Estimated by a model fitted to DFT

ML-HSE06 gives a Hf–Te defect pair (Hf_Si–Te_N) in beta-Si3N4 (P6_3/m) an E_bind for Hf_Si^0 + Te_N^2+ -> (Hf_Si–Te_N)^2+ (energy cost of separating the pair) of 0.73 eV.
ML-predicted HSE06 predicts that I migration by the interstitial mechanism in Si2N2O (Cmc21) (orthorhombic, charge -1) has a migration barrier of 0.73 eV.
estimated HSE06 gives Mo on In's site next to interstitial Cu in bixbyite In2O3 (Ia-3) (remark: shallow levels aren't counted) a (2+/3+) thermodynamic transition level above the valence band edge of 1.85 eV.
ML-HSE06 predicts that C on Al's site next to Na on Al's site in alpha-Al2O3 (R-3c) has an E_bind for C_Al^- + Na_Al^2- -> (C_Al–Na_Al)^3- (energy cost of separating the pair) of -0.08 eV.